Surrogate-model predictions

formula, functional, remark, interfacial work of separation [J/m^2]
rhombohedral NaYS₂(0001) covered by tetragonal Ga₂Te₅(100), surrogate r2SCAN+rVV10, -, 0.4
tetragonal RbN₃(001) covered by cubic CdSe(110), surrogate r2SCAN+rVV10, -, 0.57
P63/mmc Ti2AlC(0001) on Pnma BaCl2(001), surrogate r2SCAN+rVV10, this method failed a lab check: work of separation, 0.96
tetragonal InGaP₂(112) [zincblende (110)] covered by tetragonal SnO₂(100), surrogate r2SCAN+rVV10, -, 1.25
cubic BaO(100) covered by orthorhombic AlInN₂(110) [wurtzite (10-10)], surrogate r2SCAN+rVV10, -, 1.36
orthorhombic NiSi(111) covered by hexagonal Ho(0001), surrogate r2SCAN+rVV10, -, 3.81
trigonal Er₂O₂Se(0001) covered by monoclinic Hf₂Te(100), surrogate r2SCAN+rVV10, this method failed a lab check: work of separation, 1.5
Ni(001)–Ti-terminated Ti₂SnC(0001) interface, surrogate r2SCAN+rVV10, "this method has passed no lab check, and failed one on pairs that react", 5.25
orthorhombic SrBi₂Ta₂O₉(100) covered by tetragonal BaO₂(001), surrogate r2SCAN+rVV10, -, 1.04
Re(0001)–rutile-structured SiO₂(100) interface, surrogate r2SCAN+rVV10, this method failed a lab check: a work of adhesion's change between two substrates, 0.48
rhombohedral KNO₃(112̄0) covered by monoclinic MoTe₂(001), surrogate r2SCAN+rVV10, this method failed a lab check: work of separation, 0.21
I41/amd MoB(001) on P63/mmc Dy(0001), surrogate r2SCAN+rVV10, -, 3.72